# Predictions of a model fitted to DFT

LiMg2Ga2SbO8 in R-3m, rhombohedral, (0001) slab by an ML model of the study of adsorption in HSE06 (starting from r2SCAN's structures) -> adsorption energy of F by HSE06 2.4 eV
LaBa in P6_3/mmc, hexagonal, (10-10) slab by ML-RPBE -> adsorption energy of O by RPBE -2.8 eV
YAl3C3 in Pnma, orthorhombic, (011) slab by ML-RPBE -> adsorption energy of N by RPBE -0.1 eV
PrSeS2 in R-3m, rhombohedral, (0001) slab by ML-r²SCAN -> adsorption energy of S by r2SCAN 0.7 eV
In5Sn2Bi5 in C2/m, monoclinic, (110) slab by ML-r²SCAN -> adsorption energy of H by r2SCAN 0.3 eV
AgHoO2 in R-3m, rhombohedral, (01-12) slab by an ML model of the study of adsorption in HSE06+D4 (starting from r2SCAN's structures) -> adsorption energy of H by HSE06+D4 0.2 eV
SrYGa2 in P4/mmm, (110) surface by ML-r²SCAN -> adsorption energy of H by r2SCAN -0.6 eV
HgRh2O4 in Fd-3m, cubic, (100) slab by ML-RPBE -> adsorption energy of CO by RPBE -1.8 eV
La6Mg5Al in Cmmm, orthorhombic, (010) slab by an ML model of the study of adsorption in HSE06+D4 (starting from r2SCAN's structures) -> adsorption energy of S by HSE06+D4 -3.6 eV
CaCo2O4 in P2_1/m, monoclinic, (010) slab by ML-RPBE -> adsorption energy of H by RPBE -1.1 eV
YRh6B4 in P6/mmm, hexagonal, (10-10) slab by ML-r²SCAN -> adsorption energy of F by r2SCAN -2.2 eV
Mg2Ni6B in Fm-3m, cubic, (211) slab by ML-RPBE -> adsorption energy of H by RPBE -0.7 eV